Surrogate-model predictions

Within ML-r2SCAN+rVV10, AlP(111)A covered by Ag3PSe4(010) is found to have a work of separation W_sep of 1.1 J/m2.
LuNiSb(110) covered by Sr2NI(10-14) was studied in ML-r2SCAN+rVV10, where its work of separation W_sep equals 0.93 J/m2.
cubic GeTe(100) covered by ZnAl2O4(100) was studied in ML-r2SCAN+rVV10, where its work of separation W_sep equals 1.26 J/m2.
Within ML-r2SCAN+rVV10, Cs2HgO2(110) covered by TiSe2(0001) (remark: this method failed a lab check: work of separation) is found to have a work of separation W_sep of 0.34 J/m2.
a K(110) coating on C(001) (diamond structure) was studied in ML-r2SCAN+rVV10 (remark: this method failed its lab check), where its work of separation W_sep equals 1 J/m2.
Sc4C3(100) covered by Ru2Si(010) was studied in ML-r2SCAN+rVV10 (remark: this method failed a lab check: work of separation), where its work of separation W_sep equals 3.24 J/m2.
Within ML-r2SCAN+rVV10, Sr2Sn(001) covered by Pd7Se2(001) (remark: this method failed a lab check: work of separation) is found to have a work of separation W_sep of 2.33 J/m2.
P63/mmc Na3As(0001) on P-3m1 CaCd2As2(10-11) was studied in ML-r2SCAN+rVV10, where its work of separation W_sep equals 0.72 J/m2.
UO3(110) covered by Sc5Si3(10-10) was studied in ML-r2SCAN+rVV10 (remark: this method failed a lab check: work of separation), where its work of separation W_sep equals 3.22 J/m2.
Within ML-r2SCAN+rVV10, F-43m BAs(100) on Fm-3m SrS(100) is found to have a work of separation W_sep of 0.37 J/m2.
Within ML-r2SCAN+rVV10, I4/mcm Mo2B(101) on P3221 SiO2(10-10) (remark: this method failed a lab check: work of separation) is found to have a work of separation W_sep of 2.93 J/m2.
Within ML-r2SCAN+rVV10, SnSe(100) [Pnma] covered by TaSi2(0001) (remark: this method failed a lab check: work of separation) is found to have a work of separation W_sep of 1.11 J/m2.
Within ML-r2SCAN+rVV10, β-Co(111) covered by MgPd(111) is found to have a work of separation W_sep of 2.79 J/m2.
Within ML-r2SCAN+rVV10, AgInS2(110) covered by ScF3(110) is found to have a work of separation W_sep of 0.91 J/m2.
Within ML-r2SCAN+rVV10, Fm-3m Rh(110) on P4/mmm Ca3BN3(110) (remark: this method failed a lab check: work of separation) is found to have a work of separation W_sep of 2.08 J/m2.
Within ML-r2SCAN+rVV10, Pm-3m VIr3(100) on Fddd Sc2S3(001) (remark: this method failed a lab check: work of separation) is found to have a work of separation W_sep of 2.03 J/m2.
Within ML-r2SCAN+rVV10, Y2S3(10-1) covered by hexagonal Co(10-10) (remark: this method failed a lab check: work of separation) is found to have a work of separation W_sep of 1.47 J/m2.
Within ML-r2SCAN+rVV10, NbP(001) covered by Ta(110) is found to have a work of separation W_sep of 4.87 J/m2.
Pm-3m HoRh(111) on R-3m MgB9N(0001) was studied in ML-r2SCAN+rVV10 (remark: this method failed a lab check: work of separation), where its work of separation W_sep equals 3.17 J/m2.
MnTiO3(01-12) covered by Pt2Ge(11-21) was studied in ML-r2SCAN+rVV10 (remark: this method failed a lab check: work of separation), where its work of separation W_sep equals 1.42 J/m2.
Within ML-r2SCAN+rVV10, NaInSe2(01-12) covered by Ba2ZnBi2(011) is found to have a work of separation W_sep of 0.78 J/m2.
Within ML-r2SCAN+rVV10, InS(101) covered by CuAlS2(101) is found to have a work of separation W_sep of 0.51 J/m2.
CdBr2(0001) covered by NbTe4(100) was studied in ML-r2SCAN+rVV10 (remark: this method failed a lab check: work of separation), where its work of separation W_sep equals 0.24 J/m2.
Within ML-r2SCAN+rVV10, TaC(100) covered by TmMg(110) is found to have a work of separation W_sep of 2.73 J/m2.